| compound | symmetry | method | remark | result |
|---|---|---|---|---|
| amorphous SiO2/HfO2 with an oxide layer of 50% Lu and 50% Gd, at 3.6×10¹⁴ cations/cm² | - | ML-r²SCAN | a learned potential made the glass; this method failed a lab check; the HfO2 is largely crystalline | shift in threshold voltage -0.344 V |
| Ni1 Ti2 Zn2 | P4/nmm | ML-r²SCAN | - | estimated band gap 0.00 eV |
| Fd-3m ZnGa2O4(110) on Fd-3m Ge(110), fit 2 | - | ML-r²SCAN+rVV10 with HSE06 band edges | - | hole barrier from ZnGa2O4 into Ge -3.67 eV |
| magnesium metatitanate | P-1 | ML-r²SCAN | - | static dielectric constant ε_0 9.4 |